compound  method  remark  result
Pnma SrZnO2(001) on P6322 BaAl2O4(0001)  ML-r2SCAN+rVV10 with HSE06 band edges  -  valence band lineup (SrZnO2 measured from BaAl2O4) 1.04 eV
Pnma GdGaO3(100) on P63mc PbI2(0001) [4H polytype]  ML-r2SCAN+rVV10 with HSE06 band edges  4f levels left out  valence band lineup (GdGaO3 measured from PbI2) -1.12 eV
Ama2 Sr2SnS4(100) on Pa-3 PtP2(110)  ML-r2SCAN+rVV10 with HSE06 band edges  -  valence band lineup (Sr2SnS4 measured from PtP2) -1.37 eV
ZnO(11-20)/TeO2(100)  ML-r2SCAN+rVV10 with HSE06 band edges  -  valence band lineup (ZnO measured from TeO2) 0.24 eV
Pnma GeS(001) on P4/nmm BiOCl(001)  ML-r2SCAN+rVV10 with HSE06 band edges  -  valence band lineup (GeS measured from BiOCl) 2.97 eV
Th3N4(0001)/MgAl2C2(0001)  ML-r2SCAN+rVV10 with HSE06 band edges  -  valence band lineup (Th3N4 measured from MgAl2C2) -0.81 eV
TlSbTe2(10-14)/CuInS2(110)  ML-r2SCAN+rVV10 with HSE06 band edges  -  valence band lineup (TlSbTe2 measured from CuInS2) 0.61 eV
Zn3Mo2O9(001)/SrS2(112)  ML-r2SCAN+rVV10 with HSE06 band edges  -  valence band lineup (Zn3Mo2O9 measured from SrS2) -2.73 eV
Pnnm OsSb2(110) on P4mm PbTiO3(100), fit 2  ML-r2SCAN+rVV10 with HSE06 band edges  -  valence band lineup (OsSb2 measured from PbTiO3) 1.26 eV
P42/nmc ZrO2(001) on Fm-3m YN(100)  ML-r2SCAN+rVV10 with HSE06 band edges  -  valence band lineup (ZrO2 measured from YN) -2.96 eV
Pm-3m Ca3BiN(110) on Fm-3m Na2S(111)  ML-r2SCAN+rVV10 with HSE06 band edges  -  valence band lineup (Ca3BiN measured from Na2S) 3.33 eV
Zn3Mo2O9(001)/AlInP2(100) [zincblende (110)]  ML-r2SCAN+rVV10 with HSE06 band edges  -  valence band lineup (Zn3Mo2O9 measured from AlInP2) -2.26 eV
P-3m1 SrMg2Bi2(0001) on R-3 Ba2BiSbO6(0001)  ML-r2SCAN+rVV10 with HSE06 band edges  -  valence band lineup (SrMg2Bi2 measured from Ba2BiSbO6) 2.42 eV
SrF2(111)/MgF2(101)  ML-r2SCAN+rVV10 with HSE06 band edges  -  valence band lineup (SrF2 measured from MgF2) 0.18 eV
CaS(100)/AgGaTe2(101), lattice match 2  ML-r2SCAN+rVV10 with HSE06 band edges  -  valence band lineup (CaS measured from AgGaTe2) -1.08 eV
ZnSe(110)/Bi2TeO5(100)  ML-r2SCAN+rVV10 with HSE06 band edges  -  valence band lineup (ZnSe measured from Bi2TeO5) 1.21 eV
SrP(10-10)/InS(010)  ML-r2SCAN+rVV10 with HSE06 band edges  -  valence band lineup (SrP measured from InS) 0.65 eV
c-BN(110)/monoclinic BaNb2O6(010)  ML-r2SCAN+rVV10 with HSE06 band edges  -  valence band lineup (BN measured from BaNb2O6) 1.51 eV
R-3m B(01-12) on Pnma Cd2GeAs4(100)  ML-r2SCAN+rVV10 with HSE06 band edges  -  valence band lineup (B measured from Cd2GeAs4) -0.16 eV
SrCl2(110)/BaTe(100)  ML-r2SCAN+rVV10 with HSE06 band edges  -  valence band lineup (SrCl2 measured from BaTe) -3.21 eV
ThOSe(001)/Na3OCl(100)  ML-r2SCAN+rVV10 with HSE06 band edges  -  valence band lineup (ThOSe measured from Na3OCl) 0.86 eV
R-3m KPrO2(10-14) on F-43m InP(100)  ML-r2SCAN+rVV10 with HSE06 band edges  4f levels left out  valence band lineup (KPrO2 measured from InP) -1.89 eV
I41/a CaMoO4(101) on P-3m1 CaMg2Bi2(0001)  ML-r2SCAN+rVV10 with HSE06 band edges  -  valence band lineup (CaMoO4 measured from CaMg2Bi2) -5.16 eV
YCrO3(100)/GdTaO4(001)  ML-r2SCAN+rVV10 with HSE06 band edges  4f levels left out  valence band lineup (YCrO3 measured from GdTaO4) 1.07 eV
I4/m Ba2CaWO6(001) on P-4m2 AlInP2(112) [zincblende (110)], fit 4  ML-r2SCAN+rVV10 with HSE06 band edges  -  valence band lineup (Ba2CaWO6 measured from AlInP2) -2.10 eV
ZnPtF6(01-12)/GaSb(110)  ML-r2SCAN+rVV10 with HSE06 band edges  -  valence band lineup (ZnPtF6 measured from GaSb) -3.55 eV
monoclinic HfO2(11-1)/ZnCN2(110)  ML-r2SCAN+rVV10 with HSE06 band edges  -  valence band lineup (HfO2 measured from ZnCN2) -0.88 eV
CeO2(110)/trigonal SiO2(01-11), lattice match 4  ML-r2SCAN+rVV10 with HSE06 band edges  -  valence band lineup (CeO2 measured from SiO2) 0.66 eV
I-43m Li3NbO4(100) on Fd-3m Si(100), fit 2  ML-r2SCAN+rVV10 with HSE06 band edges  -  valence band lineup (Li3NbO4 measured from Si) -3.89 eV
4H SiC(11-20)/WSe2(0001)  ML-r2SCAN+rVV10 with HSE06 band edges  -  valence band lineup (SiC measured from WSe2) -0.93 eV
F-43m SiGe(110) on P2/c ZnWO4(010)  ML-r2SCAN+rVV10 with HSE06 band edges  -  valence band lineup (SiGe measured from ZnWO4) 3.77 eV
NaBr(110)/triclinic HfZrO4(001) [baddeleyite (001)]  ML-r2SCAN+rVV10 with HSE06 band edges  -  valence band lineup (NaBr measured from HfZrO4) 0.37 eV